Approximate values from a learned model (not simulated directly)

ML-r2SCAN+rVV10 run on amorphous Al64B32Ge4 oxide (remark: a learned potential made the glass) finished: Young's modulus = 118 GPa
ML-r2SCAN+rVV10 run on melt-quenched amorphous C:H (40 at.% H, 2.417 g/cc) (remark: a learned potential made the glass) finished: Young's modulus = 363 GPa
ML-r2SCAN+rVV10 run on a-W-P (15 at.% P, balance W, 2.416 g/cc) (remark: a learned potential made the glass) finished: Young's modulus = 265 GPa
ML-r2SCAN meta-GGA run on melt-quenched amorphous C-P-Cr (15 at.% P and 5 at.% Cr, balance C) (remark: a learned potential made the glass; the modulus is about 15% above a fully relaxed glass's) finished: Young's modulus = 168 GPa
ML-r2SCAN+rVV10 run on amorphous Ge42Se36Ti22 (remark: a learned potential made the glass) finished: Young's modulus = 52.7 GPa
ML-r2SCAN+rVV10 run on melt-quenched amorphous C-B-N-Ta (29 at.% B, 21 at.% N and 18 at.% Ta, balance C, 2.620 g/cc) (remark: a learned potential made the glass) finished: Young's modulus = 300 GPa
ML-r2SCAN+rVV10 run on melt-quenched amorphous Si-P-Pb-O (cation ratio Si:P:Pb = 83:9:8) (remark: a learned potential made the glass) finished: Young's modulus = 57 GPa
ML-r2SCAN+rVV10 run on melt-quenched amorphous Sb-Te-Ga-Se (39 at.% Te, 13 at.% Ga and 6 at.% Se, balance Sb) (remark: a learned potential made the glass) finished: Young's modulus = 25.5 GPa
ML-r2SCAN+rVV10 run on melt-quenched amorphous zirconium germanium phosphorus oxide (Zr0.5Ge0.46P0.04O2.02) (remark: a learned potential made the glass) finished: Young's modulus = 94 GPa
ML-r2SCAN+rVV10 run on melt-quenched amorphous (Si0.78Ge0.13Zr0.09)O2 (remark: a learned potential made the glass) finished: Young's modulus = 63 GPa
ML-r2SCAN+rVV10 run on melt-quenched amorphous ITZO (Zn:In:Sn = 55:33:12) (remark: a learned potential made the glass) finished: Young's modulus = 104 GPa
ML-r2SCAN+rVV10 run on amorphous Y5Te86Se9 (remark: a learned potential made the glass) finished: Young's modulus = 19.7 GPa
ML-r2SCAN meta-GGA run on a-Y-Ta-Ni (23 at.% Ta and 22 at.% Ni, balance Y) (remark: a learned potential made the glass; the modulus is about 15% above a fully relaxed glass's) finished: Young's modulus = 50.3 GPa
ML-r2SCAN+rVV10 run on a-Zr-Ti (26 at.% Ti, balance Zr, 2.352 g/cc) (remark: a learned potential made the glass) finished: Young's modulus = 73 GPa
ML-r2SCAN+rVV10 run on melt-quenched amorphous silicon gallium indium zinc oxide (Si0.29Ga0.27In0.23Zn0.21O1.54) (remark: a learned potential made the glass) finished: Young's modulus = 90 GPa
ML-r2SCAN meta-GGA run on amorphous Fe52B25Ge15C8 (remark: a learned potential made the glass; the modulus is about 15% above a fully relaxed glass's) finished: Young's modulus = 162 GPa